Surrogate-model predictions (not simulated directly)

compound; space group; theory; strongest infrared line's intensity [km/mol]
GaMoO4F; P21/c, #14; ML-r2SCAN; 1171
Ba2PdPtO6; I4/mmm, #139; ML-r2SCAN and HSE06; 4509
Cd3Hg3As2S8Br2; P63mc, #186; ML-r2SCAN+rVV10 and r2SCAN; 938
LaBiO2I2; Pmma, #51; ML-r2SCAN; 1774
CaBeO2; Pna21, #33; ML-r2SCAN; 553
K3RbO2; P31m, #157; ML-r2SCAN; 862
MgBe2Te3; Cmc21, #36; ML-r2SCAN; 558
Se4H5LiO6; P21, #4; ML-r2SCAN+rVV10 and r2SCAN; 3483